Approximate values from a learned model for possibly hypothetical materials (not first-principles results).

crystal, symmetry, case, theory, remark, transition level above valence band (0/-1) [eV]
triclinic SrMg2AlN3, P1, N vacancy, ML-HSE06, further charges may be stable, 3.47